ML-r2SCAN+U predicts that Ba2FeRuO6 (Fm-3m) (remark: without LO-TO splitting) has a top zone-centre optical mode of 711 cm⁻¹.

ML-r2SCAN+rVV10 predicts that Ba3Sb3WAu6Se14 (P1) (remark: without LO-TO splitting) has a top zone-centre optical mode of 266 cm⁻¹.

ML-PBEsol+U gives Eu4B2AsBr2N3 (P6_3/mmc) (remark: without LO-TO splitting) a top zone-centre optical mode of 1610 cm⁻¹.

ML-r2SCAN+rVV10 predicts that Ba3CaTe2Se2 (R-3) (remark: without LO-TO splitting) has a top zone-centre optical mode of 172 cm⁻¹.